Estimated by a model fitted to DFT

## AlN (P63mc), interstitial Mn in charge state +2, wurtzite
ML-estimated HSE06 results
migration barrier: 1.89 eV

## alpha-Al2O3, complex of zinc in place of one aluminum atom and a carbon atom at an interstitial site
ML-HSE06 results
binding energy at E_F = mid-gap: 0.75 eV

## 4H-SiC (P63mc), 1NN complex of an interstitial Co atom with As at a site normally held by Si
ML-predicted HSE06 results
binding energy (positive if they attract) (As_Si(+1) + Co_i(+1) → As_Si–Co_i(+2)): -0.56 eV

## zinc-blende SiGe (F-43m), Zn_Si-V_Ge complex, an ordered alloy
ML-estimated HSE06 results
remark: shallow levels aren't counted
CBM-referenced depth of ε(-1/-2): 0.53 eV

## alpha-quartz SiO2 (P3221), Mg occupying one Si site and Te at a site normally held by O side by side
ML-HSE06 results
remark: shallow levels aren't counted
ε(+1/0) measured down from the conduction band edge: 5.04 eV

## bixbyite Y2O3, Mg_Y substitutional defect in the first coordination shell of substitutional Zn on the Y site
surrogate HSE06 results
binding energy for E_F pinned at the conduction band's bottom: -0.49 eV

## bulk 2H-MoS2, Ga in place of one Mo atom paired with Te on the S site
ML-HSE06 results
remark: shallow levels aren't counted
thermodynamic -2/-3 level above the valence band: 1.15 eV

## zinc-blende BAs, C on As's site next to interstitial Li
ML-HSE06 results
binding energy at E_F = the valence band's top: 0.73 eV

## litharge-type SnO, Ba on the Sn sublattice with a single Mg atom replacing Sn as its nearest neighbour
surrogate HSE06 results
remark: shallow levels aren't counted
0/-2 charge-state transition energy above the VBM: 0.52 eV

## ZrO2, diffusing Be interstitials in the +2 charge state, tetragonal
ML-estimated HSE06 results
migration barrier: 1.14 eV

## baddeleyite-type HfO2, Mg_Hf substitutional defect next to substitutional P on the Hf site
estimated HSE06 results
pair binding energy for a Fermi level at the host's own trapped hole's level: 0.43 eV

## CdTe, diffusing Sb interstitials [+2], zinc-blende
estimated r2SCAN results
migration barrier: 0.79 eV

## zinc-blende InP, vacant P site immediately neighbouring one B atom in place of a host In atom
surrogate HSE06 results
neutral binding energy: 0.25 eV

## anatase TiO2, vacancy on the O sublattice and Cl at a site normally held by O on neighbouring sites
estimated HSE06 results
neutral-state association energy: 0.1 eV

## wurtzite GaN, interstitial H next to interstitial K
estimated HSE06 results
remark: shallow levels aren't counted
+2/0 level relative to the VBM: 2.3 eV

## wurtzite ZnO, silver substituting for zinc next to silicon substituting for oxygen
ML-HSE06 results
remark: shallow levels aren't counted
transition level for +5/+3 relative to the VBM: 0.43 eV

## bulk hexagonal BN, Li at an interstitial site next to one Co atom in an interstitial position
ML-estimated HSE06 results
remark: shallow levels aren't counted
thermodynamic +1/0 level above the valence band: 3.66 eV

## HfZrO4 (Pc), tungsten atom occupying a zirconium site paired with a Cr_i interstitial, an ordered alloy
estimated HSE06 results
remark: shallow levels aren't counted
E(+4/+3) − E_VBM: 2.61 eV

## GeO2, Be in interstitial configuration, q = +2, rutile
ML-r2SCAN results
migration enthalpy: 0.63 eV

## CuAu-type InGaAs2, single Ge atom replacing In with the As vacancy as its nearest neighbour, an ordered alloy
surrogate HSE06 results
binding energy (attraction positive) for Ge_In(+1) + v_As(+1) + 2 e⁻ → Ge_In–v_As(0): -0.05 eV

## beta-Si3N4 (P63/m), C-on-Si substitution immediately neighbouring Sn on the Si sublattice
ML-estimated HSE06 results
binding energy (positive if they attract) (C_Si(0) + Sn_Si(0) → C_Si–Sn_Si(0)): 0.45 eV

## AlAs (F-43m), Zn atom at an interstitial site with charge 0, zinc-blende
ML-predicted r2SCAN results
migration barrier: 0.77 eV

## Ge, Au in interstitial configuration carrying total charge +1, diamond-cubic
ML-r2SCAN results
diffusion barrier: 0.29 eV

## Au, Sb(Au) diffusing via V(Au), fcc
estimated r2SCAN results
kinetic barrier to long-range diffusion: 0.64 eV